Estimates for ideal, clean interfaces

Ca (111) on a NiSi (210) (MnP type) substrate by ML-predicted r²SCAN+rVV10 (remark: this method has passed no lab check, and failed one on pairs that react) → interface separation energy 2.6 J/m2
cubic HfW₂ (110)/orthorhombic YGe₃ (010) junction by ML-predicted r²SCAN+rVV10 → work of separation per unit area 4.23 J/m2
C15 PrMg₂ (111)/orthorhombic PtSi (100) junction by ML-predicted r²SCAN+rVV10 → work of separation per unit area 3.23 J/m2
Li (110) on a LiCl (110) (rock salt type) substrate by ML-predicted r²SCAN+rVV10 (remark: this method failed a lab check: a work of adhesion's change between two substrates) → interface separation energy 0.54 J/m2
tetragonal CuAu (001)/tetragonal BaSrTi₂O₆ (110) [perovskite (100)] junction by ML-predicted r²SCAN+rVV10 (remark: this method failed a lab check: work of separation) → work of separation per unit area 2.19 J/m2
Hf(0001) on B2O3(01−11) (trigonal boria structure) by ML-predicted r²SCAN+rVV10 (remark: this method failed a lab check: a work of adhesion's change between two substrates) → interface separation energy 1.21 J/m2
hexagonal Dy (101̄0)/cubic ZnAl₂O₄ (100) junction by ML-predicted r²SCAN+rVV10 (remark: this method failed a lab check: work of separation) → work of separation per unit area 3.63 J/m2
hexagonal Hf₅Ge₃ (101̄0)/cubic BP (110) junction by ML-predicted r²SCAN+rVV10 (remark: this method failed a lab check: work of separation) → work of separation per unit area 3.76 J/m2
P43212 ZnP2(001) on Fm-3m CaO(100) by ML-predicted r²SCAN+rVV10 → work of separation per unit area 0.68 J/m2
Sn(100) on Bi2O3(−101) (bismite structure) by ML-predicted r²SCAN+rVV10 (remark: this method failed a lab check: a work of adhesion's change between two substrates) → interface separation energy 0.6 J/m2
P42/mnm RuO2(101) on P312 SrGeTeO6(11-20) by ML-predicted r²SCAN+rVV10 (remark: this method failed a lab check: work of separation) → work of separation per unit area 1.42 J/m2
hcp Os (101̄1)/tetragonal NbAs (103) junction by ML-predicted r²SCAN+rVV10 → work of separation per unit area 3.85 J/m2
body-centered tetragonal In (001)/rhombohedral Ba₃As₂O₈ (011̄2) junction by ML-predicted r²SCAN+rVV10 (remark: this method failed a lab check: work of separation) → work of separation per unit area 0.56 J/m2
cubic Ag₃PO₄ (110)/tetragonal PbTiO₃ (210) junction by ML-predicted r²SCAN+rVV10 → work of separation per unit area 1.13 J/m2
hexagonal Mn₅Ge₃ (101̄0)/tetragonal CdZnTe₂ (100) [zincblende (110)] junction by ML-predicted r²SCAN+rVV10 (remark: this method failed a lab check: work of separation) → work of separation per unit area 0.94 J/m2
D0a TaNi₃ (010)/cubic MgPd (100) junction by ML-predicted r²SCAN+rVV10 → work of separation per unit area 3.81 J/m2